ML estimates for known or invented materials (not calculations).

ML-r2SCAN+rVV10 with HSE06 band edges predicts that the point defect Cd_Ag in tetragonal AgMg₂AlSe₄ (silver magnesium aluminum selenide) (I-42m, tetragonal) (in the growth environment that most promotes this defect) (remark: further charges may be stable) has a formation energy with Fermi level at valence band top (charge 0) of 1.7 eV.
ML-r2SCAN with HSE06 band edges predicts that Y on La's site in LaYO3 (R-3c) (in the growth that favours it most) (remark: further charges may be stable) has a formation energy with Fermi level at valence band top (charge 0) of 0.5 eV.
ML-r2SCAN with HSE06 band edges predicts that the point defect V_La in rhombohedral LaOF (R-3m, rhombohedral) (in the growth environment that most promotes this defect) (remark: further charges may be stable) has a formation energy with Fermi level at valence band top (charge 0) of 5.5 eV.
ML-r2SCAN+rVV10 with HSE06 band edges gives the point defect V_Se in monoclinic Ag₂MgSiTe₂Se₂ (C2, monoclinic) (in the growth environment that most promotes this defect) (remark: further charges may be stable) a formation energy with Fermi level at valence band top (charge 0) of 1.5 eV.
ML-r2SCAN with HSE06 band edges gives the point defect Mg_S in monoclinic YCuTeS (P2₁/c, monoclinic) (in the growth environment that most promotes this defect) (remark: further charges may be stable) a formation energy with Fermi level at valence band top (charge 0) of 3.3 eV.
ML-r2SCAN with HSE06 band edges gives Na on Ca's site in CaBi2O4 (C2/m) (in the growth that favours it most) (remark: further charges may be stable) a formation energy with Fermi level at valence band top (charge 0) of 1.4 eV.
ML-r2SCAN with HSE06 band edges predicts that the point defect Dy_Ac in orthorhombic SrAc₂Nb₂O₉ (strontium actinium niobium oxide) (Cmc2₁, orthorhombic) (in the growth environment that most promotes this defect) (remark: further charges may be stable) has a formation energy with Fermi level at valence band top (charge 0) of 0.3 eV.
ML-r2SCAN+rVV10 with HSE06 band edges predicts that interstitial I in Rb3Si4C4IO2 (P-1) (in the growth that favours it most) (remark: further charges may be stable) has a formation energy with Fermi level at valence band top (charge 0) of 3.6 eV.
ML-r2SCAN+rVV10 with HSE06 band edges gives the point defect Cl_S in rhombohedral ScGaS₃ (scandium gallium sulfide) (R3m, rhombohedral) (in the growth environment that most promotes this defect) (remark: further charges may be stable) a formation energy with Fermi level at valence band top (charge 0) of 1.1 eV.
ML-r2SCAN+rVV10 with HSE06 band edges predicts that the point defect Se_S in orthorhombic AsS (Pbcn, orthorhombic) (in the growth environment that most promotes this defect) (remark: further charges may be stable) has a formation energy with Fermi level at valence band top (charge 0) of 0.0 eV.
ML-r2SCAN with HSE06 band edges predicts that In on Si's site in Cu2HgSiS4 (Pmn21) (in the growth that favours it most) (remark: further charges may be stable) has a formation energy with Fermi level at valence band top (charge 0) of 1.4 eV.
ML-r2SCAN with HSE06 band edges predicts that a B-on-Dy antisite defect in triclinic Dy$_5$W(BO$_3$)$_6$ (P-1) (in the growth limit that most favours this defect) (remark: further charges may be stable) has a formation energy with Fermi level at valence band top (charge 0) of 2.4 eV.
ML-r2SCAN with HSE06 band edges predicts that I on O's site in Sr2GaNbO6 (I4/m) (in the growth that favours it most) (remark: further charges may be stable) has a formation energy with Fermi level at valence band top (charge 0) of 4.7 eV.
ML-r2SCAN+rVV10 with HSE06 band edges gives the point defect Mg_In in trigonal Bi₄In₂S₉ (bismuth indium sulfide) (P-3c1, trigonal) (in the growth environment that most promotes this defect) (remark: further charges may be stable) a formation energy with Fermi level at valence band top (charge 0) of 0.6 eV.
ML-r2SCAN with HSE06 band edges gives the point defect W_Ga in cubic ordered Ga₀.₇₅Al₀.₂₅As (P-43m, cubic) (in the growth environment that most promotes this defect) (remark: further charges may be stable) a formation energy with Fermi level at valence band top (charge 0) of 2.8 eV.
ML-r2SCAN with HSE06 band edges gives the point defect Mg_Ga in cubic ordered GaAs₀.₂₅P₀.₇₅ (P-43m, cubic) (in the growth environment that most promotes this defect) (remark: further charges may be stable) a formation energy with Fermi level at valence band top (charge 0) of 1.3 eV.
ML-r2SCAN with HSE06 band edges gives the point defect Sm_Ta in hexagonal Ba₄Ta₂O₉ (barium tantalum oxide) (P6₃/m, hexagonal) (in the growth environment that most promotes this defect) (remark: further charges may be stable) a formation energy with Fermi level at valence band top (charge 0) of 3.2 eV.
ML-r2SCAN with HSE06 band edges gives the point defect O_S in rhombohedral Co₂Ge₃S₃ (R-3, rhombohedral) (in the growth environment that most promotes this defect) (remark: further charges may be stable) a formation energy with Fermi level at valence band top (charge 0) of 1.4 eV.
ML-r2SCAN+rVV10 with HSE06 band edges gives the point defect O_S in tetragonal HgZnGeS₄ (I-4, tetragonal) (in the growth environment that most promotes this defect) (remark: further charges may be stable) a formation energy with Fermi level at valence band top (charge 0) of 0.7 eV.
ML-r2SCAN with HSE06 band edges gives the point defect N_O in rhombohedral CuGaO₂ (copper gallium oxide) (R-3m, rhombohedral) (in the growth environment that most promotes this defect) (remark: further charges may be stable) a formation energy with Fermi level at valence band top (charge 0) of 3.8 eV.
ML-r2SCAN with HSE06 band edges predicts that O on P's site in Cu2ZnPSeS3 (Cm) (in the growth that favours it most) (remark: further charges may be stable) has a formation energy with Fermi level at valence band top (charge 0) of 2.7 eV.
ML-r2SCAN with HSE06 band edges predicts that Ce on Ag's site in AgCe2CsS5 (Cmc21) (in the growth that favours it most) (remark: further charges may be stable) has a formation energy with Fermi level at valence band top (charge 0) of 1.8 eV.
ML-r2SCAN+rVV10 with HSE06 band edges predicts that the point defect F_S in orthorhombic ordered MgSe₀.₇₅S₀.₂₅ (Pmn2₁, orthorhombic) (in the growth environment that most promotes this defect) (remark: further charges may be stable) has a formation energy with Fermi level at valence band top (charge 0) of 1.9 eV.
ML-r2SCAN+rVV10 with HSE06 band edges predicts that the point defect Mg_Ga in cubic ordered In₀.₂₅Ga₀.₇₅As (P-43m, cubic) (in the growth environment that most promotes this defect) (remark: further charges may be stable) has a formation energy with Fermi level at valence band top (charge 0) of 0.8 eV.